Rough figures, taken from calculations and perturbed at random

We ran approximate HSE06 on the B_Si-N_O complex in zircon-type HfSiO4 and found that its (-1/-2) level measured from the valence band maximum is 3.52 eV. We ran approximate HSE06 on Hf substituting for Y next to a Zr_Y substitution in bixbyite Y2O3 and found that its transition level for +2/+1 relative to the VBM is 4.85 eV. We ran approximate HSE06 on a vacancy on the O site beside Ge on the Ga site in β-Ga2O3 (remark: at or just beyond a band edge in HSE06) and found that its +1/-1 thermodynamic level (from VBM) is 3.94 eV. When the nearest-neighbour pair of one H atom in an interstitial position and P occupying one Si site in 3C-SiC (F-43m) is calculated with approximate HSE06, the E(+2/0) − E_VBM is 1.49 eV. When B occupying one N site directly beside Be on the B sublattice in hexagonal BN is calculated with approximate HSE06 (remark: B_N–Be_B(+3) may not be converged; B_N–Be_B(+1) may not be converged), the energy of the +3/+1 transition above the valence band top is 1.44 eV. We ran approximate HSE06 on a V_Al vacancy in theta-Al2O3 (C2/m) and found that its thermodynamic -1/-2 level above the valence band is 1.92 eV. We ran approximate HSE06 on C at a site normally held by O in the first coordination shell of the Ga_Si substitutional defect in α-quartz SiO2 (remark: C_O–Ga_Si can rearrange into a lower defect) and found that its transition level above valence band (-1/-2) is 6.3 eV. We ran approximate HSE06 on a complex of O in place of one C atom and substitutional P on the C sublattice in C (Fd-3m) and found that its 0/-1 level relative to the VBM is 3.04 eV. We ran approximate HSE06 on the nearest-neighbour pair of N substituting for O and a vacancy left by a missing O atom in HfO2 (Pca21) (remark: a level of N_O–v_O may be missing) and found that its ε(+3/+1) above the valence band maximum is 1.92 eV. We ran approximate HSE06 on the Al_Ti-V_O pair in rutile (TiO2) (remark: sensitive to the host's soft mode) and found that its +2/+1 level, VBM-referenced is 0.8 eV. When F substituting for O paired with an O vacancy in rutile GeO2 is calculated with approximate HSE06, the position of the +1/0 level above the VBM is 3.77 eV. We ran approximate HSE06 on substitutional Si on the Ga sublattice next to a missing Ga atom in crystalline InGaZnO4, with Ga and Zn ordered in rows (remark: the host may rearrange around Si_Ga–v_Ga(+1); Si_Ga–v_Ga can rearrange into a lower defect) and found that its transition level for +1/-2 relative to the VBM is 1.08 eV.